Machine-learning estimates, not calculations

With ML-predicted r2SCAN+rVV10, we obtain for GaAs(100)/ZnAl2Se4(001) a work of separation (WoS) of 1.84 J m-2.
Calculations on R-3m RbTbSe2(10-14) on R-3m KErS2(0001) with ML-predicted r2SCAN+rVV10 yield a work of separation (WoS) of 0.33 J m-2.
With ML-predicted r2SCAN+rVV10, we obtain for HfW2(110)/CuAl(10-1) a work of separation (WoS) of 4.2 J m-2.
With ML-predicted r2SCAN+rVV10, we obtain for Ag2SO4(011)/PbBi2S4(001) a work of separation (WoS) of 0.69 J m-2.
Calculations on Pmn21 TaIrTe4(001) on P-6m2 ZrTe(11-20) with ML-predicted r2SCAN+rVV10 yield a work of separation (WoS) of 0.9 J m-2.
Calculations on CuAu(101) on Si-ended CoSi(111) (FeSi structure) with ML-predicted r2SCAN+rVV10 (remark: this method has passed no lab check, and failed one on pairs that react) yield an interfacial cleavage energy of 2.9 J m-2.
With ML-predicted r2SCAN+rVV10, we obtain for FeNi3(100)/TeO2(100) (remark: this method failed a lab check: work of separation) a work of separation (WoS) of 2.29 J m-2.
With ML-predicted r2SCAN+rVV10, we obtain for Pr(0001)/Pd3Sn(111) a work of separation (WoS) of 2.94 J m-2.
Calculations on TaP(101)/Hf3Si2(111) with ML-predicted r2SCAN+rVV10 yield a work of separation (WoS) of 3.91 J m-2.
Calculations on Pd(100)/CuTe(001) with ML-predicted r2SCAN+rVV10 yield a work of separation (WoS) of 1.93 J m-2.
With ML-predicted r2SCAN+rVV10, we obtain for I-42d AgGaTe2(103) on I-42d CuBSe2(110) a work of separation (WoS) of 0.43 J m-2.
Calculations on Pm-3m LaSn3(100) on P-62m Pd2Si(10-10) with ML-predicted r2SCAN+rVV10 yield a work of separation (WoS) of 2.56 J m-2.
With ML-predicted r2SCAN+rVV10, we obtain for Cmcm LaRh(010) on I-42d AgGaS2(101) (remark: this method failed a lab check: work of separation) a work of separation (WoS) of 2.01 J m-2.
Calculations on Nb5B6(010)/cubic CdS(110) with ML-predicted r2SCAN+rVV10 (remark: this method failed a lab check: work of separation) yield a work of separation (WoS) of 2.15 J m-2.
Calculations on Ta2B(001)/Cu2SnTe3(010) with ML-predicted r2SCAN+rVV10 yield a work of separation (WoS) of 2.53 J m-2.
With ML-predicted r2SCAN+rVV10, we obtain for Na(110)/NaCl(110) (remark: this method failed a lab check: work of separation) a work of separation (WoS) of 0.25 J m-2.